Predictions of a model fitted to DFT (not calculations)

According to ML-r2SCAN meta-GGA, intermetallic Ga3Ru2Zr (P4/mmm) has a reflectance trough wavelength of 486 nm.